Machine-learning estimates, not calculations

{"compound": "Al(111) on YSi(010) (CrB structure)", "method": "estimated r²SCAN+rVV10", "remark": "this method has passed no lab check, and failed one on pairs that react", "separation work [J m-2]": 1.8}
{"compound": "zinc-blende AlSb(110) covered by perovskite SrBiO3(010)", "method": "estimated r²SCAN+rVV10", "ideal work of separation (W_sep) [J m-2]": 2.34}
{"compound": "Cmcm HfTe5(010) on P6422 TaSi2(10-11)", "method": "estimated r²SCAN+rVV10", "ideal work of separation (W_sep) [J m-2]": 1}
{"compound": "Sn(100) bonded to CaCO3(10−14) (calcite structure)", "method": "estimated r²SCAN+rVV10", "remark": "this method failed a lab check: a work of adhesion's change between two substrates", "separation work [J m-2]": 0.35}
{"compound": "hexagonal MnAs(10-10) covered by hexagonal LaGa2(0001)", "method": "estimated r²SCAN+rVV10", "ideal work of separation (W_sep) [J m-2]": 2.01}
{"compound": "rhombohedral Y2C(0001) covered by cubic HoTl(110)", "method": "estimated r²SCAN+rVV10", "ideal work of separation (W_sep) [J m-2]": 2.02}
{"compound": "tetragonal Ta2Ni(110) covered by hexagonal Mg(0001)", "method": "estimated r²SCAN+rVV10", "ideal work of separation (W_sep) [J m-2]": 2.82}
{"compound": "Fm-3m PtSn2(110) on Fm-3m Au(111)", "method": "estimated r²SCAN+rVV10", "ideal work of separation (W_sep) [J m-2]": 1.72}
{"compound": "rhombohedral BiAlO3(11-20) covered by orthorhombic GaO2H(100)", "method": "estimated r²SCAN+rVV10", "ideal work of separation (W_sep) [J m-2]": 1.89}
{"compound": "tetragonal TiAl3(001) covered by orthorhombic PtGe2(110)", "method": "estimated r²SCAN+rVV10", "ideal work of separation (W_sep) [J m-2]": 2.62}
{"compound": "F-43m GaAs(111)B on P-3m1 SrMg2As2(0001)", "method": "estimated r²SCAN+rVV10", "ideal work of separation (W_sep) [J m-2]": 1.27}
{"compound": "Fm-3m Ac(111) on P6/mmm Li3N(10-10)", "method": "estimated r²SCAN+rVV10", "remark": "this method failed a lab check: work of separation", "ideal work of separation (W_sep) [J m-2]": 0.84}
{"compound": "P-AuBr(001) covered by tetragonal FeGa3(001)", "method": "estimated r²SCAN+rVV10", "ideal work of separation (W_sep) [J m-2]": 0.46}
{"compound": "P63/mmc Ru2B3(10-12) on Pbam PbZrO3(011)", "method": "estimated r²SCAN+rVV10", "remark": "this method failed a lab check: work of separation", "ideal work of separation (W_sep) [J m-2]": 1.79}
{"compound": "Pd(001) bonded to N-ended TaN(11−21) (ε-TaN structure)", "method": "estimated r²SCAN+rVV10", "remark": "this method has passed no lab check, and failed one on pairs that react", "separation work [J m-2]": 3.31}
{"compound": "cubic NbO(100) covered by cubic BaMoO3(111)", "method": "estimated r²SCAN+rVV10", "ideal work of separation (W_sep) [J m-2]": 2.69}
{"compound": "Pm-3m SrTl(100) on F-43m BeSe(110)", "method": "estimated r²SCAN+rVV10", "remark": "this method failed a lab check: work of separation", "ideal work of separation (W_sep) [J m-2]": 0.79}
{"compound": "orthorhombic LaAsTe(001) covered by tetragonal Ga2AsP(112) [zincblende (110)]", "method": "estimated r²SCAN+rVV10", "ideal work of separation (W_sep) [J m-2]": 0.62}
{"compound": "hexagonal Ti(0001) covered by cubic HoTl(111)", "method": "estimated r²SCAN+rVV10", "ideal work of separation (W_sep) [J m-2]": 2.75}
{"compound": "cubic HfW2(110) covered by fcc Pt(110)", "method": "estimated r²SCAN+rVV10", "ideal work of separation (W_sep) [J m-2]": 7.21}
{"compound": "L12 ThRh3(100) covered by orthorhombic AuSn4(010)", "method": "estimated r²SCAN+rVV10", "ideal work of separation (W_sep) [J m-2]": 3.94}
{"compound": "tetragonal Ba2Nb5O9(001) covered by orthorhombic AuSn4(010)", "method": "estimated r²SCAN+rVV10", "ideal work of separation (W_sep) [J m-2]": 1}
{"compound": "C2/m TaTe2(20-1) on I4/mcm TiSb2(112)", "method": "estimated r²SCAN+rVV10", "ideal work of separation (W_sep) [J m-2]": 0.63}
{"compound": "hexagonal Zn(10-10) covered by L12 CuAu3(100)", "method": "estimated r²SCAN+rVV10", "ideal work of separation (W_sep) [J m-2]": 2.44}
{"compound": "Ccce AuSn4(001) on Cmcm InVO4(010)", "method": "estimated r²SCAN+rVV10", "remark": "this method failed a lab check: work of separation", "ideal work of separation (W_sep) [J m-2]": 1.04}
{"compound": "hexagonal Co(0001) covered by cubic RuAl(110)", "method": "estimated r²SCAN+rVV10", "ideal work of separation (W_sep) [J m-2]": 4.13}
{"compound": "Pm-3m Cu3Au(100) on Fddd TiGe2(010)", "method": "estimated r²SCAN+rVV10", "ideal work of separation (W_sep) [J m-2]": 2.9}
{"compound": "Ni(111) bonded to Ni2Si(100) (Co2Si structure)", "method": "estimated r²SCAN+rVV10", "remark": "this method has passed no lab check, and failed one on pairs that react", "separation work [J m-2]": 3.96}
{"compound": "cubic ScN(100) covered by hexagonal TaSi2(10-10)", "method": "estimated r²SCAN+rVV10", "remark": "this method failed a lab check: work of separation", "ideal work of separation (W_sep) [J m-2]": 2.04}
{"compound": "hexagonal Hf5Si3(0001) covered by hexagonal Pt2Si3(0001)", "method": "estimated r²SCAN+rVV10", "ideal work of separation (W_sep) [J m-2]": 3.66}
{"compound": "tetragonal NaMgAs(001) covered by cubic CoSi(100)", "method": "estimated r²SCAN+rVV10", "remark": "this method failed a lab check: work of separation", "ideal work of separation (W_sep) [J m-2]": 1.21}
{"compound": "hexagonal Ti2GaC(0001) covered by orthorhombic RuB2(110)", "method": "estimated r²SCAN+rVV10", "ideal work of separation (W_sep) [J m-2]": 5.59}